| crystal | space group | functional | total magnetic moment per atom [μB per atom] |
|---|---|---|---|
| CaCdSb | Cmmm | ML-r2SCAN+rVV10 | 0.000 |